Estimated by a model fitted to DFT

We ran ML-estimated HSE06 on the As_O-Sc_Zr complex in monoclinic ZrO2 [P21/c] (remark: shallow levels aren't counted) and found that its transition level above valence band (0/-2) is 2.78 eV.

When a vacancy of Si next to interstitial Na in quartz (SiO2) [P3221] is calculated with ML-estimated HSE06, the energy released by the reaction v_Si(-3) + Na_i(+1) → v_Si–Na_i(-2) is 4.91 eV.

When Ag on In's site next to Hf on In's site in c-In2O3 is calculated with ML-HSE06 (remark: shallow levels aren't counted), the ε(+2/+1) − E_V is 0.2 eV.

We ran ML-estimated r2SCAN on vacancy-mediated Cu_Si (V_Si partner) in NiSi2 [Fm-3m] (fluorite-type) and found that its diffusion barrier is 1.67 eV.

When Ge substituting Be and migrating via a Be vacancy carrying total charge 0 in BeO (wurtzite) is calculated with estimated HSE06, the long-range migration barrier is 2.4 eV.

We ran estimated HSE06 on Sn at an Al site paired with Sn replacing an Al atom in corundum (Al2O3) (remark: shallow levels aren't counted) and found that its ε(+2/0) above the valence band maximum is 5.11 eV.

When O substituting for Se with substitutional N on the Se site as its nearest neighbour in zinc-blende ZnSe is calculated with surrogate HSE06, the binding energy for E_F pinned at the valence band's top is 0.1 eV.

When the Ca_Ti-Nb_Ti pair in anatase TiO2 is calculated with ML-estimated HSE06, the Fermi-level-dependent binding energy at the host's own trapped hole's level is -0.19 eV.

We ran ML-estimated HSE06 on the Au_Si substitutional defect next to the Sc_C substitutional defect in 4H-SiC and found that its binding energy, neutral complex from neutral partners is 3.21 eV.

When the Ga-on-Al substitution with Nb on the Al sublattice as its nearest neighbour in wurtzite AlN [P63mc] is calculated with ML-predicted HSE06 (remark: shallow levels aren't counted), the E(-1/-2) − E_VBM is 5.56 eV.

We ran surrogate HSE06 on Pd on Si's site next to interstitial K in diamond cubic Si (remark: shallow levels aren't counted) and found that its E_C − ε(0/-1) is 0.15 eV.

We ran surrogate HSE06 on Te on the O sublattice and the N interstitial side by side in InGaZnO4 [P2/m] (an ordered alloy) (remark: shallow levels aren't counted) and found that its transition level above valence band (+2/+1) is 1.17 eV.

We ran ML-predicted HSE06 on a nearest-neighbor pair of a K_i interstitial and a P atom occupying a C site in C [Fd-3m] and found that its energy gain upon P_C(0) + K_i(+1) + 2 e⁻ → P_C–K_i(-1) is 1.41 eV.

When Cd on Hf's site next to Li on Hf's site in polar orthorhombic HfO2 [Pca21] is calculated with ML-HSE06 (remark: shallow levels aren't counted), the ε(-3/-5) − E_V is 2.21 eV.

We ran estimated r2SCAN on the +1 state of interstitial K in SnO2 (rutile) and found that its migration barrier is 0.34 eV.

We ran estimated HSE06 on B on Ga's site next to interstitial Mn in β-Ga2O3 and found that its energy lowering upon pairing, B_Ga(0) + Mn_i(0) → B_Ga–Mn_i(0) is 0.71 eV.

When Mn_int [+3] in bixbyite Sc2O3 is calculated with surrogate HSE06, the activation energy for migration is 1.2 eV.

We ran ML-predicted HSE06 on a nearest-neighbor pair of interstitial O and an extra, interstitial N atom in wurtzite GaN (remark: shallow levels aren't counted) and found that its position of the -1/-2 level above the VBM is 3.18 eV.

When a complex of La on the B site and an extra, interstitial Li atom in BN [F-43m] is calculated with estimated HSE06, the association energy for La_B(0) + Li_i(+1) → La_B–Li_i(+1) is 0.79 eV.

We ran ML-estimated HSE06 on the nearest-neighbour configuration of an interstitial N atom and substitutional Te on the O site in wurtzite ZnO and found that its binding energy, neutral complex from neutral partners is 0.05 eV.

We ran ML-estimated r2SCAN on substitutional Ta on the Pt sublattice diffusing with a Pt vacancy in Pt (fcc) and found that its kinetic barrier to long-range diffusion is 1.53 eV.

We ran ML-HSE06 on Si migration by the interstitial mechanism in WSe2 [P63/mmc] (bulk 2H, charge 0) and found that its diffusion barrier is 0.95 eV.

We ran estimated HSE06 on a complex of substitutional In on the Si sublattice and a P atom occupying a Si site in β-Si3N4 (remark: shallow levels aren't counted) and found that its location of ε(0/-2) above the valence band edge is 4.48 eV.

When Cl at an interstitial site with one Cu atom in place of a host Ga atom as its nearest neighbour in zinc-blende GaAs [F-43m] is calculated with ML-estimated HSE06, the neutral binding energy is 1.42 eV.